Estimates for ideal, clean interfaces

{"formula": "Pm-3m CsHgF3(110) on P-4m2 AlInP2(112) [zincblende (110)]", "xc": "ML-predicted r²SCAN+rVV10", "work of separation [J m-2]": 1.7}
{"formula": "trigonal Ta2C (0001) on hexagonal MoTe2 (0001)", "xc": "ML-predicted r²SCAN+rVV10", "remark": "this method failed a lab check: work of separation", "work of separation [J m-2]": 1.7}
{"formula": "tetragonal Zr3Te (100) on tetragonal FePd (001)", "xc": "ML-predicted r²SCAN+rVV10", "work of separation [J m-2]": 3.6}
{"formula": "Pm-3n V3Sn(100) on Pbcn Mo2C(111)", "xc": "ML-predicted r²SCAN+rVV10", "work of separation [J m-2]": 4.6}
{"formula": "C15 NdMg2 (110) on olivine-type Ca2GeO4 (100)", "xc": "ML-predicted r²SCAN+rVV10", "remark": "this method failed a lab check: work of separation", "work of separation [J m-2]": 1.2}
{"formula": "MAX-phase Ti2GaN (0001) on B27-TiB (101)", "xc": "ML-predicted r²SCAN+rVV10", "work of separation [J m-2]": 4.7}
{"formula": "CrB-type NiB (010) on cubic HfO2 (110)", "xc": "ML-predicted r²SCAN+rVV10", "remark": "this method failed a lab check: work of separation", "work of separation [J m-2]": 1}
{"formula": "L12 NbIr3 (110) on cubic SrTl (100)", "xc": "ML-predicted r²SCAN+rVV10", "work of separation [J m-2]": 3.3}
{"formula": "C2/m TaAs2(20-1) on Fd-3m LaNi2(111)", "xc": "ML-predicted r²SCAN+rVV10", "work of separation [J m-2]": 2.4}
{"formula": "orthorhombic Mo2C (101) on tetragonal Ti5Si4 (100)", "xc": "ML-predicted r²SCAN+rVV10", "work of separation [J m-2]": 4.5}
{"formula": "P6/mmm ZrB2(0001) on Fd-3m Si(100)", "xc": "ML-predicted r²SCAN+rVV10", "remark": "this method failed a lab check: work of separation", "work of separation [J m-2]": 3.9}
{"formula": "cubic RbCaF3 (100) on cubic NaBr (100)", "xc": "ML-predicted r²SCAN+rVV10", "work of separation [J m-2]": 0.4}
{"formula": "P4/nmm AcOCl(001) on Pnma SrZrO3(010)", "xc": "ML-predicted r²SCAN+rVV10", "work of separation [J m-2]": 0.7}
{"formula": "Fd-3m Bi2Ir2O7(100) on Pca21 HfO2(100)", "xc": "ML-predicted r²SCAN+rVV10", "remark": "this method failed a lab check: work of separation", "work of separation [J m-2]": 1.4}
{"formula": "hexagonal Dy (0001) on orthorhombic ZrSi (001)", "xc": "ML-predicted r²SCAN+rVV10", "work of separation [J m-2]": 2.8}
{"formula": "fcc Au (110) on cubic Sc4C3 (110)", "xc": "ML-predicted r²SCAN+rVV10", "remark": "this method failed a lab check: work of separation", "work of separation [J m-2]": 3}